## AgMgSr2P2 (Pmm2)
ML-DFT-r2SCAN results
abs. cross section per particle volume (small sphere in water, 700–1350 nm): 5.49 μm²/μm³